Surrogate-model predictions

Calculations on a complex of interstitial lithium and a lithium interstitial in diamond-cubic Ge (space group Fd-3m) with ML-predicted HSE06 yield a reaction energy gain for Li_i(+1) + Li_i(+1) → Li_i–Li_i(+2) of -0.24 eV.

Calculations on an extra H atom between lattice sites adjacent to an interstitial Co atom in silicon with estimated HSE06 yield a pair binding energy for a Fermi level at the conduction band's bottom of 1.21 eV.

With ML-estimated HSE06, we obtain for As substituting for Sr next to Fe in place of one Ti atom in tetragonal SrTiO3 a defect-pair binding energy for As_Sr(-1) + Fe_Ti(-1) → As_Sr–Fe_Ti(-2) of 0.08 eV.

Calculations on the Cu_Ga-Ga_i pair in β-Ga2O3 with ML-HSE06 yield a binding energy (positive if they attract) (Cu_Ga(-1) + Ga_i(+3) → Cu_Ga–Ga_i(+2)) of 2.5 eV.

Calculations on strontium in place of one gallium atom next to a missing nitrogen atom in wurtzite GaN with ML-predicted HSE06 yield a binding energy associated with Sr_Ga(-1) + v_N(+1) → Sr_Ga–v_N(0) of 1.68 eV.

With estimated HSE06, we obtain for substitutional B on the Mo sublattice paired with Na on the Mo site in bulk 2H-MoS2 a binding energy of the pair in charge state -1 of 1.66 eV.

Calculations on Al on Ti's site next to interstitial F in anatase TiO2 with ML-predicted HSE06 yield an energy lowering upon pairing, Al_Ti(-1) + F_i(+1) → Al_Ti–F_i(0) of 0.7 eV.

Calculations on the P_In-P_In pair in c-In2O3 with estimated HSE06 yield a E_B (neutral) of 1.34 eV.

Calculations on a complex of Se at an As site and a Co atom at an interstitial site in cubic BAs with estimated HSE06 yield a binding energy (positive if they attract) (Fermi level at the conduction band's bottom) of 0.67 eV.

With ML-estimated HSE06, we obtain for the nearest-neighbour configuration of C on the O sublattice and a single Se atom replacing O in α-Al2O3 a complex binding energy for total charge -1 of 0.55 eV.

With ML-predicted HSE06, we obtain for substitutional Lu on the Si site next to the Mo-on-Hf substitution in HfSiO4 (space group I41/amd) a neutral complex dissociation energy of 2.97 eV.

With surrogate HSE06, we obtain for the C_Hf-Ge_Zr pair in HfZrO4 (space group Pc) (an ordered alloy) a binding energy of the complex formed via C_Hf(0) + Ge_Zr(-2) → C_Hf–Ge_Zr(-2) of 1.09 eV.

With ML-HSE06, we obtain for B occupying one In site as a nearest neighbour of substitutional Be on the In site in zinc-blende InP a pair binding energy at total charge +1 of -0.03 eV.

With surrogate HSE06, we obtain for a single N interstitial immediately neighbouring In substituting for Hf in monoclinic HfO2 a charge-neutral pair binding energy of 2.53 eV.

Calculations on the P_N-Zr_Al complex in wurtzite AlN (space group P63mc) with estimated HSE06 yield a E_B (neutral) of 0.28 eV.

With ML-HSE06, we obtain for C on Si's site next to Ga on Si's site in beta-Si3N4 (space group P63/m) a binding energy (attraction positive) for C_Si(+1) + Ga_Si(0) → C_Si–Ga_Si(+1) of 0.61 eV.